Rough figures, taken from calculations and perturbed at random

formula, symmetry, case, theory, remark, result
quartz (SiO2), "P3_221, no. 154", N on the O site paired with Hf on the Si site, approximate HSE06, -, binding energy of the complex (positive means attraction) for neutral defects -0.08 eV
ZnSe, -, missing Se atom paired with Al on the Zn site, approximate HSE06, the host may rearrange around Al_Zn–v_Se(0), binding energy of the complex (positive means attraction) for neutral defects 0.1 eV
GaN, -, Zn on the Ga site paired with Si on the Ga site, approximate HSE06, -, binding energy of the complex (positive means attraction) for Si_Ga^{1+} + Zn_Ga^{1-} -> (Si_Ga–Zn_Ga)^{0} 0.72 eV
BN, "F-43m, no. 216", S on the N site paired with O on the N site, approximate HSE06, -, binding energy of the complex (positive means attraction) for O_N^{1-} + S_N^{1+} -> (O_N–S_N)^{0} 1.47 eV
diamond (C), -, substitutional N paired with substitutional B, approximate HSE06, -, binding energy of the complex (positive means attraction) for B_C^{1-} + N_C^{1+} -> (B_C–N_C)^{0} 1.72 eV
GaAs, -, Cu on the Ga site paired with C on the As site, approximate HSE06, -, binding energy of the complex (positive means attraction) for C_As^{1-} + Cu_Ga^{2-} -> (C_As–Cu_Ga)^{3-} -0.79 eV
InGaZnO4, P2/m, "Si on Ga's site next to Si on Ga's site, an ordered alloy", approximate HSE06, -, binding energy of the complex (positive means attraction) for Si_Ga^{1+} + Si_Ga^{1+} -> (Si_Ga–Si_Ga)^{2+} 0.19 eV
monoclinic ZrO2, -, Nb on the Zr site paired with N on the O site, approximate HSE06, -, binding energy of the complex (positive means attraction) for N_O^{1-} + Nb_Zr^{0} -> (N_O–Nb_Zr)^{1-} 0.51 eV
rhombohedral LaAlO3, R-3c, vacancy of O next to a vacancy of O, approximate HSE06, -, binding energy of the complex (positive means attraction) for v_O^{0} + v_O^{0} -> (v_O–v_O)^{0} 0.35 eV
corundum (Al2O3), -, Zr on the Al site paired with N on the O site, approximate HSE06, -, binding energy of the complex (positive means attraction) for N_O^{0} + Zr_Al^{1+} -> (N_O–Zr_Al)^{1+} 0.66 eV
AlAs, -, Te on the As site paired with C on the As site, approximate HSE06, -, binding energy of the complex (positive means attraction) for neutral defects 2.67 eV
ferroelectric orthorhombic HfO2, -, Mg on the Hf site paired with C on the O site, approximate HSE06, -, binding energy of the complex (positive means attraction) for C_O^{2-} + Mg_Hf^{2-} -> (C_O–Mg_Hf)^{4-} -1.47 eV
cubic Y2O3, "Ia-3, no. 206", O interstitial paired with Zr on the Y site, approximate HSE06, -, binding energy of the complex (positive means attraction) for Zr_Y^{1+} + O_i^{0} -> (Zr_Y–O_i)^{1+} 0.18 eV
quartz-type GeO2, -, interstitial H atom paired with F on the O site, approximate HSE06, -, binding energy of the complex (positive means attraction) for F_O^{1-} + H_i^{1+} -> (F_O–H_i)^{0} 1.06 eV
ordered Hf0.5Zr0.5O2, "Pc, no. 7", "Ta on the Hf site paired with Mg on the Hf site, ordered alloy", approximate HSE06, -, binding energy of the complex (positive means attraction) for Mg_Hf^{2-} + Ta_Hf^{1+} -> (Mg_Hf–Ta_Hf)^{1-} -0.12 eV
MgO, -, Ti on the Mg site paired with Sc on the Mg site, approximate HSE06, -, binding energy of the complex (positive means attraction) for Sc_Mg^{1+} + Ti_Mg^{2+} -> (Sc_Mg–Ti_Mg)^{3+} -0.76 eV